Machine-learning estimates, not calculations

[ML-HSE06] alpha-Al2O3 (R-3c), beryllium on the aluminum site next to yttrium at an aluminum site (remark: shallow levels aren't counted): distance of the +1/0 level below the conduction band = 7.1 eV